Machine-learning estimates, not calculations

hexagonal SrAgP(10-10) covered by orthorhombic V3B4(112) by ML-predicted r2SCAN+rVV10 (remark: this method failed a lab check: work of separation) → work of separation 1.02 J m⁻²